According to ML-r²SCAN, the (20-21) surface of HfCdZn (space group P-62m) has a surface energy of 1.46 J/m^2.